Approximate values from a learned model for real and hypothetical materials (not simulated directly).

La₃HfPaMo₃O₁₆ in P1̄, triclinic, interstitial Hf (Hfᵢ) diffusion, ion charge: 1, path: the easiest by ML-r²SCAN+U on a learned potential's paths => Em 1.59 eV
magnesium germanium nitride in Pna2₁, orthorhombic, Mg diffusion via vacancies, ion charge: 2, path: the easiest by ML-r²SCAN on a learned potential's paths => Em 0.84 eV
C₁₄H₁₄AgBr₅O₃ in R3m, rhombohedral, Ag diffusion via vacancies, ion charge: 1, path: the easiest by ML-r²SCAN+rVV10 on a learned potential's paths => Em 0.84 eV
scandium digermanide in Fddd, orthorhombic, interstitial Ge (Geᵢ) diffusion, path: the easiest by ML-r²SCAN on a learned potential's paths => Em 0.04 eV
KSb₃O₈ in C2/c, monoclinic, K diffusion via vacancies, ion charge: 1, path: the easiest by ML-HSE06 on a learned potential's paths => Em 1.25 eV
Sr3SmBiO6 in R-3c, O migration by the vacancy mechanism, charge: -2, path: the easiest by ML-HSE06 on a learned potential's paths => Em 0.71 eV
Zn₂Mn₃O₈ in C2/m, monoclinic, O diffusion via vacancies, ion charge: -2, path: the easiest by ML-r²SCAN+U on a learned potential's paths => Em 1.02 eV
calcium monoselenide in Pnma, orthorhombic, Se diffusion via vacancies, ion charge: -2, path: the easiest by ML-r²SCAN+rVV10 on a learned potential's paths => Em 1.47 eV
Zn₂Mo₃O₈ in P6₃mc, hexagonal, Zn diffusion via vacancies, ion charge: 2, path: the easiest by ML-HSE06 on a learned potential's paths => Em 0.84 eV
eta-carbide-type Ti₄Ni₂O, O diffusion via vacancies, path: the easiest by ML-r²SCAN on a learned potential's paths => Em 3.14 eV
RbAlAs2S5 in P1, As migration by the vacancy mechanism, charge: 1, path: the easiest by ML-HSE06 on a learned potential's paths => Em 0.81 eV
SrAl2S4 in I-4, S migration by the interstitial mechanism, path: the easiest by ML-r²SCAN on a learned potential's paths => Em 0.61 eV
Sr₃La(SiN₂)₂F₅ in Cm, monoclinic, interstitial Sr (Srᵢ) diffusion, ion charge: 2, path: the easiest by ML-r²SCAN on a learned potential's paths => Em 0.90 eV
elemental rhodium in P3̄m1, trigonal, Rh diffusion via vacancies, path: the easiest by ML-r²SCAN on a learned potential's paths => Em 1.76 eV
Sc₂Mg₆N in P3̄1m, trigonal, N diffusion via vacancies, path: the easiest by ML-r²SCAN on a learned potential's paths => Em 2.38 eV
La3TaO7 in Cmcm, La migration by the vacancy mechanism, charge: 3, path: the easiest by ML-r²SCAN on a learned potential's paths => Em 1.88 eV
molybdenum(IV) oxide in R3̄m, rhombohedral, O diffusion via vacancies, path: the easiest by ML-r²SCAN on a learned potential's paths => Em 1.36 eV
MgGe₂ in Fddd, orthorhombic, Ge diffusion via vacancies, path: the easiest by ML-r²SCAN on a learned potential's paths => Em 0.21 eV
LaSc₃Se₆ in P2₁/m, monoclinic, interstitial Se (Seᵢ) diffusion, path: the easiest by ML-HSE06 on a learned potential's paths => Em 0.42 eV
Sr₂Pd₂Sb in Fdd2, orthorhombic, Sr diffusion via vacancies, path: the easiest by ML-r²SCAN on a learned potential's paths => Em 0.67 eV
ZrMgNi₂ in Amm2, orthorhombic, interstitial Ni (Niᵢ) diffusion, path: the easiest by ML-r²SCAN on a learned potential's paths => Em 0.38 eV
CsInSb₄ in C2, monoclinic, Cs diffusion via vacancies, ion charge: 2, path: the easiest by ML-r²SCAN on a learned potential's paths => Em 0.77 eV
magnesium gallium oxide in Fd3̄m, cubic, Mg diffusion via vacancies, ion charge: 2, path: the easiest by ML-HSE06 on a learned potential's paths => Em 0.74 eV
Ba3Sc2O5S in P4/mmm, Ba migration by the vacancy mechanism, charge: 2, path: the easiest by ML-r²SCAN on a learned potential's paths => Em 2.05 eV
Zn₄Te₃S in P1̄, triclinic, Zn diffusion via vacancies, ion charge: 2, path: the easiest by ML-r²SCAN+rVV10 on a learned potential's paths => Em 0.97 eV
SrFeSbO₅ in P1̄, triclinic, Sb diffusion via vacancies, ion charge: 2, path: the easiest by ML-HSE06 on a learned potential's paths => Em 2.13 eV
C8H13NO5S in Cmc21, C migration by the interstitial mechanism, charge: 2, path: the easiest by ML-r²SCAN+rVV10 on a learned potential's paths => Em 0.74 eV
Y2Se3 in R-3m, Y migration by the vacancy mechanism, charge: 3, path: the easiest by ML-HSE06 on a learned potential's paths => Em 1.28 eV
Rb₂BaZn₂S₄ in C2/m, monoclinic, Ba diffusion via vacancies, ion charge: 1, path: the easiest by ML-r²SCAN+rVV10 on a learned potential's paths => Em 1.08 eV
Ta₃Nb₅SiB₃ in I4̄3m, cubic, B diffusion via vacancies, path: the easiest by ML-r²SCAN on a learned potential's paths => Em 3.14 eV
Th₂CuSi₂Au in P6̄m2, hexagonal, interstitial Th (Thᵢ) diffusion, path: the easiest by ML-r²SCAN on a learned potential's paths => Em 1.36 eV
La₂Y₂Se₃S₃ in R3̄c, rhombohedral, Se diffusion via vacancies, ion charge: -2, path: the easiest by ML-r²SCAN on a learned potential's paths => Em 1.08 eV